{"formula": "Bi2MgTe4", "sg": "R-3m", "xc": "ML-r2SCAN+rVV10", "vibrational free energy (298 K) [meV/atom]": -67}
{"formula": "rubidium hexafluoroarsenate(V)", "sg": "R-3, no. 148", "xc": "ML-r2SCAN", "vibrational free energy (298 K) [meV/atom]": 13}
{"formula": "GaCrAsO6", "sg": "P42nm, no. 102", "xc": "ML-r2SCAN+U", "vibrational free energy (298 K) [meV/atom]": 62}
{"formula": "La2Ti5Si3C", "sg": "R-3m, no. 166", "xc": "ML-r2SCAN+rVV10", "vibrational free energy (298 K) [meV/atom]": 7}
{"formula": "Rb2LiSc3S6", "sg": "P-3m1, no. 164", "xc": "ML-r2SCAN+rVV10", "vibrational free energy (298 K) [meV/atom]": -7}
{"formula": "ScFeAs", "sg": "Pnma, no. 62", "xc": "ML-r2SCAN", "vibrational free energy (298 K) [meV/atom]": -6}
{"formula": "KBiCl4", "sg": "C2/c, no. 15", "xc": "ML-r2SCAN+rVV10", "vibrational free energy (298 K) [meV/atom]": -53}
{"formula": "ZrSc4N3", "sg": "Fmm2, no. 42", "xc": "ML-r2SCAN", "vibrational free energy (298 K) [meV/atom]": 34}
{"formula": "LiGdPd2O4", "sg": "P4/nmm, no. 129", "xc": "ML-r2SCAN", "vibrational free energy (298 K) [meV/atom]": 33}
{"formula": "Ba3AlO4F", "sg": "I4/mcm, no. 140", "xc": "ML-r2SCAN", "vibrational free energy (298 K) [meV/atom]": 5}
{"formula": "V5As3", "sg": "I4/mcm, no. 140", "xc": "ML-r2SCAN+rVV10", "vibrational free energy (298 K) [meV/atom]": 0}
{"formula": "ZnFeSi2O6", "sg": "C2/c, no. 15", "xc": "ML-r2SCAN+U", "vibrational free energy (298 K) [meV/atom]": 64}
{"formula": "CsAg2VO4", "sg": "F-43m, no. 216", "xc": "ML-r2SCAN+U", "vibrational free energy (298 K) [meV/atom]": -7}
{"formula": "Sr6CaHf(BO3)6", "sg": "R-3, no. 148", "xc": "ML-r2SCAN", "vibrational free energy (298 K) [meV/atom]": 58}
{"formula": "YErO3", "sg": "Pnma", "xc": "ML-r2SCAN", "vibrational free energy (298 K) [meV/atom]": 22}
{"formula": "MgGaAlO4", "sg": "I-4, no. 82", "xc": "ML-r2SCAN+rVV10", "vibrational free energy (298 K) [meV/atom]": 62}
{"formula": "ThMg4PdO8", "sg": "Cmmm", "xc": "ML-r2SCAN", "vibrational free energy (298 K) [meV/atom]": 45}
{"formula": "Sr6MgRu2O12", "sg": "C2/m, no. 12", "xc": "ML-r2SCAN", "vibrational free energy (298 K) [meV/atom]": 23}
{"formula": "K3Si(NO3)F6", "sg": "P63/mmc", "xc": "ML-r2SCAN", "vibrational free energy (298 K) [meV/atom]": 32}
{"formula": "AlTi9N12", "sg": "C2/m, no. 12", "xc": "ML-r2SCAN", "vibrational free energy (298 K) [meV/atom]": 60}
{"formula": "MnPb3Te4", "sg": "P-1", "xc": "ML-r2SCAN", "vibrational free energy (298 K) [meV/atom]": -85}
{"formula": "CdGa4O7", "sg": "C2/c", "xc": "ML-r2SCAN", "vibrational free energy (298 K) [meV/atom]": 38}
{"formula": "Y2ThO5", "sg": "Cmcm, no. 63", "xc": "ML-r2SCAN", "vibrational free energy (298 K) [meV/atom]": 26}
{"formula": "KCaF3", "sg": "Pnma", "xc": "ML-r2SCAN", "vibrational free energy (298 K) [meV/atom]": -9}
{"formula": "MnAlZr2O5N", "sg": "P31m, no. 157", "xc": "ML-r2SCAN+U", "vibrational free energy (298 K) [meV/atom]": 47}
{"formula": "RbPbTaS4", "sg": "P21/m, no. 11", "xc": "ML-r2SCAN+rVV10", "vibrational free energy (298 K) [meV/atom]": -40}
{"formula": "Fr3ZnH5", "sg": "I4/mcm, no. 140", "xc": "ML-r2SCAN", "vibrational free energy (298 K) [meV/atom]": 27}
{"formula": "strontium cyanate", "sg": "R3c, no. 161", "xc": "ML-r2SCAN", "vibrational free energy (298 K) [meV/atom]": 98}
{"formula": "ZnInAsSe", "sg": "R3m, no. 160", "xc": "ML-r2SCAN+rVV10", "vibrational free energy (298 K) [meV/atom]": -37}
{"formula": "Ca2HfWO6", "sg": "P21/c, no. 14", "xc": "ML-r2SCAN+U", "vibrational free energy (298 K) [meV/atom]": 32}
{"formula": "Mg3ZnSb2O9", "sg": "P63/mmc, no. 194", "xc": "ML-r2SCAN", "vibrational free energy (298 K) [meV/atom]": 50}
{"formula": "YTl2O4Br", "sg": "P4/mmm, no. 123", "xc": "ML-r2SCAN", "vibrational free energy (298 K) [meV/atom]": 0}